Predictions of a model fitted to DFT for real and hypothetical materials (not simulated directly)

formula & symmetry & method & interband ε2 (0.5 eV) \\
\hline
Hf$_{3}$RhIr$_{2}$Al$_{3}$ & #189 & ML-r2SCAN meta-GGA & 52 \\
CuSc$_{6}$O$_{3}$S$_{2}$ & #12 & ML-r2SCAN meta-GGA & 45 \\
La$_{2}$Al$_{2}$Ga$_{2}$AgRh$_{3}$ & #202 & ML-r2SCAN meta-GGA & 85 \\
MnAgCuAl & F-43m & ML-r2SCAN meta-GGA & 25 \\
SrAu2Si2 & I4/mmm & ML-r2SCAN meta-GGA & 22 \\
Ti$_{2}$IrSi$_{2}$ & #12 & ML-r2SCAN meta-GGA & 55 \\
Sc2Ru3Al & R-3m & ML-r2SCAN meta-GGA & 81 \\
ThTcCo$_{3}$ & #187 & ML-r2SCAN meta-GGA & 86 \\